NaSbO3/CaHf0.5Ti0.5O3 on SrTiO3(001)
functional: an ML model of a dielectric-dependent hybrid + spin-orbit coupling
remark: this method failed a lab check
valence band step from the second layer to the first layer: -0.7 eV

hexagonal zinc oxide (11-20) with a rhombohedral Ga3PO7(11-20) overlayer
functional: ML-r²SCAN+rVV10
remark: this method failed a lab check
work of separation W_sep: 1.7 J/m²

SrMgCu2Ge2 (strontium magnesium copper germanide) (space group P-3m1)
functional: ML-DFT-r2SCAN
bulk resistivity at room temperature: 20 uOhm cm

Ni(111) on V2C(111) (ζ-Fe2N structure)
functional: ML-r²SCAN+rVV10
remark: this method failed a lab check
work of separation W_sep: 4.0 J/m²

cubic barium zirconate (100) grown on cubic magnesium selenide (100)
functional: ML-r²SCAN+rVV10 with HSE06 band edges
valence band step from the substrate to the film: -2.6 eV

AgMn2Se4 (silver manganese selenide) (space group Fd-3m), Ag_Se + Se_Ag antisite pair, charge: 0
functional: ML-DFT-r2SCAN
E_f (close antisite pair): 1.7 eV

Sr3LiRhO6 (strontium lithium rhodium oxide) (space group P-31m), (10-10)-oriented surface, from the bulk band edges
functional: ML-DFT-HSE06
ionisation energy: 3.8 eV

perovskite lanthanum rhodate (001) with a cubic zirconia(110) overlayer, fit 3
functional: ML-r²SCAN+rVV10
remark: this method failed a lab check
work of separation W_sep: 2.4 J/m²

MgAl2SnN4 (magnesium aluminum tin nitride) (space group I-42m)
functional: ML-DFT-r2SCAN
remark: without LO-TO splitting
top zone-centre optical mode: 715 1/cm

YSmS3 (space group R-3)
functional: ML-DFT-HSE06
remark: 4f levels left out
predicted E_gap: 3.4 eV

Al5In2Ga3Ru5Au5 (space group P4/nmm)
functional: ML-DFT-r2SCAN
G: 56 GPa

AlGaSb (25% Al)/Hg0.5625Zn0.4375S0.6875Se0.3125 interface grown on InAs0.6875Sb0.3125(001)
functional: ML-HSE06 + spin-orbit coupling
remark: this method failed a lab check
valence band step from the second layer to the first layer: 0.8 eV

B2Cu3O8 (space group P-1), at 300 K
functional: ML-r²SCAN+U
isotopically pure lattice thermal conductivity: 13 W m⁻¹ K⁻¹

Al(001) on LiCl(110) (rock salt structure)
functional: ML-r²SCAN+rVV10 with HSE06 band edges
electron injection barrier: 3.8 eV

Zr-Au-Zn compound ZrAu6Zn (space group C2/m)
functional: ML-DFT-r2SCAN
bulk modulus K: 146 GPa

In2SiSe (space group I-42d), (110)-oriented surface
functional: ML-DFT-r2SCAN
ionisation energy: 5.1 eV

Ti13AlZn3N8 (titanium aluminum zinc nitride) (space group C2)
functional: ML-r²SCAN+rVV10
G: 119 GPa

In7GeIrO8 (space group P21/m)
functional: ML-DFT-r2SCAN
ΔHf: -1.5 eV/atom

a-Ti0.21As0.12Se0.67
functional: ML-r²SCAN with HSE06's shift
remark: a learned potential made the glass; this method failed a lab check
predicted Tauc bandgap Eg: 1.5 eV

a-Hf0.55Mg0.45O1.55
functional: ML-r²SCAN+rVV10
remark: a learned potential made the glass
elastic modulus (E): 142 GPa

BaZnTeS (space group P63mc), Y on Ba's site
functional: an ML model of the study of a defect (r²SCAN, against HSE06's band edges, with one trapped carrier's self-interaction removed)
remark: further charges may be stable
defect formation energy at mid-gap under the most favorable growth conditions: 0.6 eV

SiO2 (space group Pnma), (101)-oriented surface
functional: ML-r²SCAN+U
ionisation energy: 8.9 eV

Ba-Mg-Au compound Ba2Mg3Au (space group Cm), (010)-oriented surface
functional: ML-DFT-r2SCAN
surface energy γ: 0.5 J/m²

Mn-Ga compound MnGa3 (space group P42/mnm), (112)-oriented surface
functional: ML-DFT-r2SCAN
work function φ: 4.2 eV

Ge(SeO3)2 (space group P21/c), Cl on O's site
functional: ML-DD-RSH-CAM
remark: further charges may be stable
transition level ε(0/1−) measured from the VBM: 5.4 eV

C10H16O4 (space group P-1)
functional: ML-r²SCAN+rVV10
conduction-band effective mass: 4 m_e

NiCoP2S2 (space group P21)
functional: ML-DFT-HSE06
predicted E_gap: 0.0 eV

Hf-Zn compound HfZn2 (space group P-6m2), (10-12)-oriented surface
functional: an ML model of the study of adsorption in HSE06+D4 (starting from r²SCAN's structures)
HSE06-D4 Ead of F: -2.5 eV

tetragonal cadmium tin arsenide (101) with a tetragonal bismuth oxyselenide (103) overlayer
functional: ML-r²SCAN+rVV10
remark: this method failed a lab check
work of separation W_sep: 0.6 J/m²

Ba-Mg-Bi compound BaMg2Bi2 (space group P-3m1)
functional: ML-DFT-HSE06
high-frequency dielectric constant: 10

Ba2Na3SmCuSb3 (space group Fm-3m), Se replacing Sb (Se_Sb)
functional: ML-r²SCAN+rVV10 with HSE06 band edges
remark: further charges may be stable; 4f levels left out
transition level ε(1+/0) measured from the VBM: 0.7 eV

SrPd5As2 (space group Immm)
functional: ML-DFT-r2SCAN
plasma frequency ωp: 3.3 eV